{"compound": "ErAuSn(100) on a cubic ZrO₂(110) substrate", "method": "ML-r2SCAN+rVV10", "remark": "this method failed a lab check", "work of separation [J/m2]": 1.3}
{"compound": "Fm-3m Cu(111) on P42/mnm RuO2(100), fit 4", "method": "ML-r2SCAN+rVV10", "remark": "this method failed a lab check", "work of separation [J/m2]": 1.9}
{"compound": "trigonal La₂O₃(011̄1) on a RbSmO₂(0001) substrate", "method": "ML-r2SCAN+rVV10", "remark": "this method failed a lab check", "work of separation [J/m2]": 0.2}
{"compound": "Ta(100) on an AlAsO₄(011̄2) substrate", "method": "ML-r2SCAN+rVV10", "remark": "this method failed a lab check", "work of separation [J/m2]": 3.5}
{"compound": "P-3m1 PtS2(0001) on P6/mmm NbB2(10-11)", "method": "ML-r2SCAN+rVV10", "remark": "this method failed a lab check", "work of separation [J/m2]": 0.9}
{"compound": "SrWO₄(101) on a Sr₂GeSe₄(010) substrate", "method": "ML-r2SCAN+rVV10", "remark": "this method failed a lab check", "work of separation [J/m2]": 0.8}
{"compound": "rhombohedral CuAlO₂(011̄2) on a SnO₂(110) substrate", "method": "ML-r2SCAN+rVV10", "remark": "this method failed a lab check", "work of separation [J/m2]": 1.2}
{"compound": "Au(111) on a Mg₂Sn(110) substrate", "method": "ML-r2SCAN+rVV10", "remark": "this method failed a lab check", "work of separation [J/m2]": 1.9}
{"compound": "Im-3m Cr(100) on Pnnm FeSe2(101)", "method": "ML-r2SCAN+rVV10", "remark": "this method failed a lab check", "work of separation [J/m2]": 2.2}
{"compound": "TaIrTe₄(001) on a La₂Si₂O₇(011) substrate", "method": "ML-r2SCAN+rVV10", "remark": "this method failed a lab check", "work of separation [J/m2]": 0.3}
{"compound": "TiCoSb(110) on a TaON(100) substrate", "method": "ML-r2SCAN+rVV10", "remark": "this method failed a lab check", "work of separation [J/m2]": 1.9}
{"compound": "Cu₂ZnGeS₄(001) on a TiO₂(112) [I4₁/amd] substrate", "method": "ML-r2SCAN+rVV10", "remark": "this method failed a lab check", "work of separation [J/m2]": 0.5}
{"compound": "P-3m1 NiTe2(0001) on P-6m2 NbN(10-10), fit 2", "method": "ML-r2SCAN+rVV10", "remark": "this method failed a lab check", "work of separation [J/m2]": 0.6}
{"compound": "P4/nmm LaCuOSe(100) on Ia-3 La2O3(110)", "method": "ML-r2SCAN+rVV10", "remark": "this method failed a lab check", "work of separation [J/m2]": 1.2}
{"compound": "Pd₄S(110) on a Bi₂Sn₂O₇(110) substrate", "method": "ML-r2SCAN+rVV10", "remark": "this method failed a lab check", "work of separation [J/m2]": 1.2}
{"compound": "C2/m HgCdO2(100) on Pnnm OsSb2(110)", "method": "ML-r2SCAN+rVV10", "remark": "this method failed a lab check", "work of separation [J/m2]": 1.0}
{"compound": "Fm-3m Al(111) on Pnma LaYO3(001)", "method": "ML-r2SCAN+rVV10", "remark": "this method failed a lab check", "work of separation [J/m2]": 1.4}
{"compound": "Fm-3m Co2MnGa(100) on Fm-3m MgO(100)", "method": "ML-r2SCAN+rVV10", "remark": "this method failed a lab check", "work of separation [J/m2]": 1.6}
{"compound": "TiP₂S₆(110) on a cubic TaN(100) substrate, coincidence cell 2", "method": "ML-r2SCAN+rVV10", "remark": "this method failed a lab check", "work of separation [J/m2]": 1.2}
{"compound": "I4/mmm MoSi2(001) on R-3m CaCN2(01-12)", "method": "ML-r2SCAN+rVV10", "remark": "this method failed a lab check", "work of separation [J/m2]": 0.9}
{"compound": "Pt₃Te₄(0001) on a Si₂CN₄(100) substrate", "method": "ML-r2SCAN+rVV10", "remark": "this method failed a lab check", "work of separation [J/m2]": 0.4}
{"compound": "Mo₅Si₃(110) on a V₃Sb(110) substrate", "method": "ML-r2SCAN+rVV10", "remark": "this method failed a lab check", "work of separation [J/m2]": 5.6}
{"compound": "Ti₂C(100) on a ZrSi(010) substrate", "method": "ML-r2SCAN+rVV10", "remark": "this method failed a lab check", "work of separation [J/m2]": 3.0}
{"compound": "cubic TaN(100) on a RbI(100) substrate", "method": "ML-r2SCAN+rVV10", "remark": "this method failed a lab check", "work of separation [J/m2]": 0.4}